{"formula": "cubic PrB6(111) on bcc Cs(110)", "xc": "ML-r2SCAN+rVV10", "contact potential [eV]": 1.91}
{"formula": "hexagonal NbSe2(0001) on hexagonal Ru(0001)", "xc": "ML-r2SCAN+rVV10", "contact potential [eV]": 0.67}
{"formula": "orthorhombic PtSi(100) on cubic LaSb(100)", "xc": "ML-r2SCAN+rVV10", "contact potential [eV]": 1.21}
{"formula": "Fm-3m PtIn2(110) on R-3m Sb(0001)", "xc": "ML-r2SCAN+rVV10", "contact potential [eV]": 0.23}
{"formula": "tetragonal Cr5B3(001) on tetragonal CrO2(101)", "xc": "ML-r2SCAN+rVV10", "contact potential [eV]": -1.24}
{"formula": "C2/m Ni3Sn4(20-1) on P63/mmc Tb(0001)", "xc": "ML-r2SCAN+rVV10", "contact potential [eV]": 1.01}
{"formula": "B1 NdS(100) on body-centered cubic Ta(110), coincidence cell 3", "xc": "ML-r2SCAN+rVV10", "contact potential [eV]": -2.59}
{"formula": "B1 NdTe(100) on tetragonal TaRu(101)", "xc": "ML-r2SCAN+rVV10", "contact potential [eV]": -1.59}
{"formula": "P63/mmc PtSb(10-10) on P4/mbm Nb3B2(110)", "xc": "ML-r2SCAN+rVV10", "contact potential [eV]": -0.15}
{"formula": "tetragonal Ir3Si(001) on rutile-type RuO2(110)", "xc": "ML-r2SCAN+rVV10", "contact potential [eV]": -0.28}
{"formula": "face-centered cubic Au(111) on orthorhombic ZrGe2(010)", "xc": "ML-r2SCAN+rVV10", "contact potential [eV]": 1.55}
{"formula": "cubic HfRu(110) on tetragonal TiAl3(101)", "xc": "ML-r2SCAN+rVV10", "contact potential [eV]": -0.01}